According to ML-r²SCAN, Na3BeScSi2O8 (P21212, no. 18) (temp. 300 K) has a tunnelling percent of conductivity of 26.1.
According to ML-r²SCAN, beta-AlF3 (temp. 300 K) has a tunnelling percent of conductivity of 5.4.
According to ML-r2SCAN+U, MgTe2O5 (Pbcn, no. 60) (temp. 300 K) has a tunnelling percent of conductivity of 14.8.
At the ML-r2SCAN+U level, Gd3FeO6 (Cmc21) (at 300 K) shows a tunnelling percent of conductivity of 7.5.